Estimated by a model fitted to DFT

{"formula": "Ca(100) (Fm3̄m) with a ZrPtGe(100) (Pnma) overlayer", "xc": "surrogate r2SCAN+rVV10", "work of separation [J/m²]": 2.71}
{"formula": "Y₃Ge₅(010) (Fdd2) with a Pd₂Si(101̄0) (P6̄2m) overlayer", "xc": "surrogate r2SCAN+rVV10", "work of separation [J/m²]": 2.44}
{"formula": "Sr₄P₂O(001) (I4/mmm) with a Ru(0001) (P6₃/mmc) overlayer", "xc": "surrogate r2SCAN+rVV10", "remark": "this method failed a lab check: work of separation", "work of separation [J/m²]": 1.64}
{"formula": "RbTmS₂(101̄4) (R3̄m) with a Hf₅Ge₃(101̄1) (P6₃/mcm) overlayer", "xc": "surrogate r2SCAN+rVV10", "remark": "this method failed a lab check: work of separation", "work of separation [J/m²]": 1.64}
{"formula": "Ag₃PS₄(100) (Pmn2₁) with a NaBr(100) (Fm3̄m) overlayer", "xc": "surrogate r2SCAN+rVV10", "work of separation [J/m²]": 0.28}
{"formula": "Zr₃Al₃C₅(0001) (P6₃/mmc) with a NbN(101̄0) (P6̄m2) overlayer", "xc": "surrogate r2SCAN+rVV10", "work of separation [J/m²]": 3.25}
{"formula": "MgMoN₂(101̄2) (P6₃/mmc) with a Zr₃Te(100) (I4̄) overlayer", "xc": "surrogate r2SCAN+rVV10", "remark": "this method failed a lab check: work of separation", "work of separation [J/m²]": 3.17}
{"formula": "MnBi(101̄0) (P6₃/mmc) with an Al(100) (Fm3̄m) overlayer", "xc": "surrogate r2SCAN+rVV10", "work of separation [J/m²]": 1.13}